Calculated results with some random noise added

| compound | space group | case | method | remark | result |
|---|---|---|---|---|---|
| ordered Hf0.5Zr0.5O2 | Pc | Al_Zr-Al_Hf, an ordered alloy | approximate HSE | the host may rearrange around Al_Hf–Al_Zr(0) | binding energy Eb (neutral defects, isolated defects minus complex) 1.28 eV |
| wurtzite aluminum nitride | - | Si_Al-Li_Al | approximate HSE | - | binding energy Eb (Li_Al⁰ + Si_Al⁺ → (Li_Al-Si_Al)⁺, isolated defects minus complex) -0.34 eV |
| alpha-aluminum oxide | R-3c | H_i-F_O | approximate HSE | - | binding energy Eb (F_O⁻ + H_i⁻ → (F_O-H_i)²⁻, isolated defects minus complex) 0.88 eV |
| wurtzite GaN | P63mc | vacancy of Ga next to a vacancy of N | approximate HSE | - | binding energy Eb (Vac_Ga⁺ + Vac_N²⁺ → (Vac_Ga-Vac_N)³⁺, isolated defects minus complex) 2.23 eV |
| monoclinic zirconium dioxide | P2_1/c | Ge_Zr-C_O | approximate HSE | some electrons of C_O–Ge_Zr(-4) may be the host's own | binding energy Eb (C_O²⁻ + Ge_Zr²⁻ → (C_O-Ge_Zr)⁴⁻, isolated defects minus complex) -0.78 eV |
| α-beryllia | - | Vac_O-Li_Be | approximate HSE | some electrons of Li_Be–v_O(-4) may be the host's own; Li_Be–v_O(-4) has rearranged away from the named sites; Li_Be–v_O(-4) may not be converged; v_O(-3) has rearranged away from the named sites | binding energy Eb (Li_Be⁻ + Vac_O³⁻ → (Li_Be-Vac_O)⁴⁻, isolated defects minus complex) -1.23 eV |
| monoclinic hafnia | - | Li_i-Sc_Hf | approximate HSE | some electrons of Sc_Hf–Li_i(-1) may be the host's own | binding energy Eb (Sc_Hf⁻ + Li_i⁰ → (Sc_Hf-Li_i)⁻, isolated defects minus complex) -0.01 eV |
| cubic yttria | Ia-3 | Vac_Y-Ca_Y | approximate HSE | the host may rearrange around Ca_Y–v_Y(+1); the host may rearrange around v_Y(+2); a lower state of v_Y(+2) may be missing | binding energy Eb (Ca_Y⁻ + Vac_Y²⁺ → (Ca_Y-Vac_Y)⁺, isolated defects minus complex) 0.7 eV |
| silicon-I | - | Bi_Si-Au_Si | approximate HSE | - | binding energy Eb (Au_Si⁻ + Bi_Si⁺ → (Au_Si-Bi_Si)⁰, isolated defects minus complex) 0.61 eV |
| c-boron nitride | - | Vac_B-C_B | approximate HSE | - | binding energy Eb (C_B⁺ + Vac_B⁻ → (C_B-Vac_B)⁰, isolated defects minus complex) 1.58 eV |
| cubic indium(III) oxide | - | N_O-Ga_In | approximate HSE | - | binding energy Eb (Fermi energy at the conduction band edge, isolated defects minus complex) -0.19 eV |
| zinc-blende SiGe | F-43m | P on Si's site next to interstitial F, an ordered alloy | approximate HSE | P_Si(+1) can rearrange into a lower defect; F_i can rearrange into a lower defect | binding energy Eb (neutral defects, isolated defects minus complex) 1.43 eV |
| 4H-silicon carbide | - | F_i-Be_Si | approximate HSE | Be_Si–F_i can rearrange into a lower defect | binding energy Eb (Be_Si⁻ + F_i⁺ → (Be_Si-F_i)⁰, isolated defects minus complex) 2.34 eV |
| zinc-blende indium(III) phosphide | F-43m | S_P-S_P | approximate HSE | - | binding energy Eb (S_P⁺ + S_P⁺ → (S_P-S_P)²⁺, isolated defects minus complex) -0.12 eV |
| α-SnO | P4/nmm | Y on Sn's site next to a vacancy of O | approximate HSE | Y_Sn–v_O(+1) has rearranged away from the named sites | binding energy Eb (Fermi energy at the conduction band edge, isolated defects minus complex) 0.24 eV |
| β-gallium(III) oxide | C2/m | In_Ga-Fe_Ga | approximate HSE | - | binding energy Eb (Fermi energy at the conduction band edge, isolated defects minus complex) 0.35 eV |
| hafnon (hafnium orthosilicate) | - | B_Si-Al_Si | approximate HSE | Al_Si–B_Si can rearrange into a lower defect | binding energy Eb (Al_Si⁻ + B_Si⁺ → (Al_Si-B_Si)⁰, isolated defects minus complex) 0.78 eV |
| quartz (silicon dioxide) | P3_221 | Hf_Si-B_Si | approximate HSE | - | binding energy Eb (Fermi energy at mid-gap, isolated defects minus complex) 0.08 eV |
| diamond (carbon) | - | Sn_C-Ge_C | approximate HSE | Ge_C–Sn_C(0) may not be converged | binding energy Eb (Ge_C⁰ + Sn_C⁰ → (Ge_C-Sn_C)⁰, isolated defects minus complex) -3.51 eV |
| zinc-blende GaAs | F-43m | Se on As's site next to Si on As's site | approximate HSE | - | binding energy Eb (Fermi energy at the valence band edge, isolated defects minus complex) 0.19 eV |